Estimates, from a fitted model

compound | ML-estimated lattice constant a [nm]
Cr15Cu2Se15 (space group Pm-3m) is 0.636
EuGeSn (space group P63/mmc) is 0.4632
YbAgPd4 (space group F-43m) is 0.6291
Ta0.2Mo0.8B2 (space group P6/mmm) is 0.3043
SrZn2As2S8 (space group I41/acd) is 0.983
Fe1.52Au1.48Sn0.75Si0.25 (space group P63/mmc) is 0.5061
Cs2NaSc0.99Mn0.01F6 (space group Fm-3m) is 0.934
NdGeOs (space group P4/nmm) is 0.4207
Pb0.9Cd0.1S (space group Fm-3m) is 0.693
Zn2InPd (space group Fm-3m) is 0.655
Cs2Mn2S3O12 (space group P213) is 0.966
TiSTe (space group P-3m1) is 0.3576
GeMn3Sb2 (space group Fd-3m) is 0.5790
Ca2AlClO3 (space group P4/nmm) is 0.3718
K2GaH4O4F (space group P4/nmm) is 0.788
Ru2MnCo (space group Fm-3m) is 0.3937
BCrTeO6 (space group P-31c) is 0.4755
SmNiGe (space group P4/nmm) is 0.4204
TbIO (space group P4/nmm) is 0.3970
MgSe3F (space group R-3) is 0.780
MnCl12 (space group Im-3) is 1.017
YbCoBC (space group P4/nmm) is 0.3530
Eu2MgS4 (space group I-43d) is 0.987
RbBa0.21Al0.15Co0.5Ni0.14O2 (space group R-3m) is 0.640
Rb2KZnF6 (space group Fm-3m) is 0.804
MnAs3H4O6N (space group R3) is 0.902
Eu0.6Er0.4Pd3In9.23 (space group R32) is 0.998
YCo4P12 (space group Im-3) is 0.810
Nb3Ge0.28Pb0.72 (space group Pm-3n) is 0.5430
NiPSe (space group P213) is 0.5753
TmZnSi (space group P63/mmc) is 0.4145
Zr5Ge3Ru0.495V0.005 (space group P63/mcm) is 0.799